GaP1−xSbx (x = 0.6875)/GaP1−xSbx (x = 0.4375) heterostructure, pseudomorphic on GaAs(001)
functional: ML-HSE06 with spin–orbit coupling
remark: this method failed a lab check
ΔEv (first layer relative to the second layer): 0.41 eV

In0.125Ga0.875As0.125Sb0.875/In0.5Al0.5As0.25P0.75 heterostructure, pseudomorphic on InP(001)
functional: ML-HSE06 with spin–orbit coupling
remark: this method failed a lab check
ΔEv (first layer relative to the second layer): 1.28 eV

GaSb/In0.9375Ga0.0625As0.8125P0.1875 heterostructure, pseudomorphic on InAs0.75Sb0.25(001)
functional: ML-HSE06 with spin–orbit coupling
remark: this method failed a lab check
ΔEv (first layer relative to the second layer): 0.52 eV

In0.5625Al0.0625Ga0.375As/In0.9375Al0.0625As0.625P0.375 heterostructure, pseudomorphic on InAs0.5P0.5(001)
functional: ML-HSE06 with spin–orbit coupling
remark: this method failed a lab check
ΔEv (first layer relative to the second layer): 0.18 eV

In0.25Al0.25Ga0.5As/GaAs1−xPx (x = 0.1875) heterostructure, pseudomorphic on GaAs(001)
functional: ML-HSE06 with spin–orbit coupling
remark: this method failed a lab check
ΔEv (first layer relative to the second layer): 0.02 eV

AlAs/In0.25Al0.25Ga0.5As0.9375Sb0.0625 heterostructure, pseudomorphic on GaAs(001)
functional: ML-HSE06 with spin–orbit coupling
remark: this method failed a lab check
ΔEv (first layer relative to the second layer): -0.67 eV

AlAs0.3125P0.6875/Hg0.125Zn0.875Se on InAs(110)
functional: ML-HSE06 with spin–orbit coupling
remark: this method failed a lab check
ΔEv (first layer relative to the second layer): 0.23 eV

In0.3125Ga0.6875Sb/In0.9375Al0.0625As0.4375P0.5625 on InP(001)
functional: ML-HSE06 with spin–orbit coupling
remark: this method failed a lab check
ΔEv (first layer relative to the second layer): 1.18 eV